* Ti<sub>6</sub>V<sub>6</sub>Sn<sub>5</sub>Ge<sub>5</sub> (C2/m): ML-r2SCAN meta-GGA (remark: without LO-TO splitting) highest Γ-point phonon frequency 334 1/cm
* Sc3In5O12 (Pnnm): ML-r²SCANh (remark: without LO-TO splitting) highest Γ-point phonon frequency 724 1/cm
* TiMo2C2 (I4/mmm): ML-r2SCAN meta-GGA (remark: without LO-TO splitting) highest Γ-point phonon frequency 667 1/cm
* Ba<sub>2</sub>MgSn<sub>2</sub>F<sub>10</sub> (C2/c): ML-r2SCAN meta-GGA (remark: without LO-TO splitting) highest Γ-point phonon frequency 501 1/cm